Surrogate-model predictions

α-quartz GeO2 [P3_121, No. 152], interstitial carbon diffusion, doubly positive; ML-r²SCAN; migration barrier: 1.35 eV
fcc Cu [Fm-3m, No. 225], chromium–vacancy pair moving on the copper sublattice; surrogate r²SCAN; migration barrier: 0.73 eV